Estimated by a model fitted to DFT

Barium on the boron site neighboring interstitial cobalt in BN (boron nitride) in F-43m was studied in surrogate HSE06, where its association energy for Ba_B′ + Co_i^{×} → (Ba_B-Co_i)′ (positive if bound) equals 1.03 eV.